Machine-learning estimates for real and hypothetical materials (not calculations):

ML-r2SCAN+rVV10 with HSE06 band edges gives a W substitutional on Nb (W(Nb)) in Ag3NbSe2S2 (space group #35) (remark: further charges may be stable) a charge-state transition level (+/0) referenced to the VBM of 1.09 eV.
an ML model of the study of a defect (r2SCAN+rVV10, against HSE06's band edges) gives interstitial H (H(i)) in Ga2SbP (space group #122) (remark: further charges may be stable) a defect formation enthalpy at mid-gap EF under the growth conditions most favourable to the defect of 1.94 eV.
ML-r2SCAN+rVV10 gives HgAu2SnSe3S(001) surface (space group #8) a γ_surf of 0.27 J/m^2.
ML-r2SCAN meta-GGA predicts that a dilute Cu solute in V (space group Im-3m) has a solution energy relative to the elemental solute of 0.25 eV.
ML-r2SCAN meta-GGA gives amorphous Si0.49Al0.3Y0.21O1.745 (remark: a learned potential made the glass) an ε(0) of 7.7.
ML-r2SCAN+U and HSE06 gives GaCrSeO6 (space group P42nm) an optical permittivity ε_opt of 4.59.
ML-r2SCAN+rVV10 gives RbCdSb (space group #5) (absolute temperature 300 K) a phonon thermal conductivity of the isotopically pure crystal of 0.84 W m-1 K-1.
ML-r2SCAN meta-GGA gives the (20-21) surface of PtBi (platinum monobismuthide) (space group #194) a vacuum work function of 4.31 eV.
ML-r2SCAN meta-GGA predicts that CrAg16Ru5Au8 (space group #160) has a Drude plasma frequency of 3.92 eV.
ML-r2SCAN meta-GGA gives NiCu3(010) surface (space group #71) a vacuum work function of 4.69 eV.
ML-r2SCAN with HSE06 band edges gives a Pb-site vacancy (v(Pb)) in SrPbV2O8 (space group #15) (remark: further charges may be stable) a charge-state transition level (0/-) referenced to the VBM of 1.89 eV.
ML-r2SCAN meta-GGA gives amorphous Al0.55Hf0.45OxNy (N/(N+O) = 0.11) (remark: a learned potential made the glass) an ε(0) of 14.1.
ML-r2SCAN meta-GGA predicts that the (11-21) surface of YTi5 (space group P6/mmm) has a vacuum work function of 3.45 eV.
ML-r2SCAN+rVV10 predicts that AgGeCl3 (space group #11) has a hole mass of 2.09 m₀.
an ML model of a dielectric-dependent hybrid+SOC predicts that the β-Al1.5Ga0.5O3–β-Al0.75Ga1.25O3 heterointerface, strained to β-In0.25Ga1.75O3 (010) (remark: this method failed a lab check) has an Ec(β-Al0.75Ga1.25O3) - Ec(β-Al1.5Ga0.5O3) of -0.67 eV.
ML-r2SCAN+rVV10 with HSE06 band edges gives a N substitutional on Te (N(Te)) in Mg2CdZn2Te5 (space group #119) (growth conditions giving the lowest defect formation energy) (remark: further charges may be stable) a midgap formation energy of 1.57 eV.